Estimated by a model fitted to DFT

| crystal | method | remark | result |
|---|---|---|---|
| orthorhombic Nb3B4 (101)/hexagonal magnesium (10-10) interface | ML-predicted r2SCAN+rVV10 | - | work of interfacial separation 3.02 J m⁻² |
| orthorhombic strontium metatantalate (100)/cubic gallium phosphide (110) interface | ML-predicted r2SCAN+rVV10 | - | work of interfacial separation 1.05 J m⁻² |
| cubic vanadium (100)/tetragonal zinc gallium telluride (100) interface | ML-predicted r2SCAN+rVV10 | this method failed a lab check: work of separation | work of interfacial separation 1.99 J m⁻² |
| cubic PrMg (100)/orthorhombic diniobium carbide (100) interface | ML-predicted r2SCAN+rVV10 | - | work of interfacial separation 2.96 J m⁻² |
| I4/mmm TiH2(112) on Pbcn AlTaO4(010) | ML-predicted r2SCAN+rVV10 | this method failed a lab check: work of separation | work of interfacial separation 1.67 J m⁻² |
| P63/mmc Sm(0001) on I-42d AgGaTe2(103) | ML-predicted r2SCAN+rVV10 | this method failed a lab check: work of separation | work of interfacial separation 1.88 J m⁻² |
| tetragonal Ta2Se (001)/tetragonal V3S (110) interface | ML-predicted r2SCAN+rVV10 | - | work of interfacial separation 1.27 J m⁻² |
| cubic diiridium phosphide (111)/cubic aluminum (110) interface | ML-predicted r2SCAN+rVV10 | - | work of interfacial separation 3.9 J m⁻² |
| P4/mcc NbTe4(100) on P-6m2 LiPd(10-10) | ML-predicted r2SCAN+rVV10 | - | work of interfacial separation 1.57 J m⁻² |
| lead (111)/bismuth oxychloride (001) | ML-predicted r2SCAN+rVV10 | this method failed a lab check: a work of adhesion's change between two substrates | work of separation (WoS) 0.33 J m⁻² |
| cubic cobalt aluminide (111)/cubic gallium arsenide (111)B interface | ML-predicted r2SCAN+rVV10 | this method failed a lab check: work of separation | work of interfacial separation 3.46 J m⁻² |
| tetragonal diiron boride (001)/cubic aluminum arsenide (100) interface | ML-predicted r2SCAN+rVV10 | this method failed a lab check: work of separation | work of interfacial separation 2.58 J m⁻² |
| orthorhombic Cu2SnTe3 (101)/hexagonal Mo2GaC (0001) interface | ML-predicted r2SCAN+rVV10 | - | work of interfacial separation 2.8 J m⁻² |
| cubic ceria (110)/orthorhombic neodymium scandate (100) interface | ML-predicted r2SCAN+rVV10 | - | work of interfacial separation 1.91 J m⁻² |
| cubic YbIn (100)/hexagonal YGa2 (10-11) interface | ML-predicted r2SCAN+rVV10 | - | work of interfacial separation 1.98 J m⁻² |
| hexagonal Nb4AlC3 (0001)/hexagonal CaAgP (10-10) interface | ML-predicted r2SCAN+rVV10 | this method failed a lab check: work of separation | work of interfacial separation 3.17 J m⁻² |
| rhombohedral antimony (0001)/hexagonal Hf5Si3 (10-11) interface | ML-predicted r2SCAN+rVV10 | - | work of interfacial separation 1.99 J m⁻² |
| Zn(0001) on ReB2(11−20) (rhenium diboride structure) | ML-predicted r2SCAN+rVV10 | this method has passed no lab check, and failed one on pairs that react | work of separation (WoS) 2.83 J m⁻² |
| orthorhombic titanium monosilicide (001)/tetragonal barium molybdate (101) interface | ML-predicted r2SCAN+rVV10 | this method failed a lab check: work of separation | work of interfacial separation 0.99 J m⁻² |
| monoclinic molybdenum dioxide (010)/hexagonal tungsten carbide (10-10) interface | ML-predicted r2SCAN+rVV10 | - | work of interfacial separation 1.45 J m⁻² |
| iridium (111)/Ca-terminated calcium stannate (010) | ML-predicted r2SCAN+rVV10 | this method failed a lab check: a work of adhesion's change between two substrates | work of separation (WoS) 1.16 J m⁻² |
| cubic YZn (111)/hexagonal tungsten carbide (11-20) interface | ML-predicted r2SCAN+rVV10 | - | work of interfacial separation 3.33 J m⁻² |
| hexagonal ytterbium disilicide (11-21)/hexagonal palladium silicide (11-21) interface | ML-predicted r2SCAN+rVV10 | - | work of interfacial separation 2.29 J m⁻² |
| Pm-3m PdCu3(111) on Pm-3m VIr3(100) | ML-predicted r2SCAN+rVV10 | - | work of interfacial separation 4.52 J m⁻² |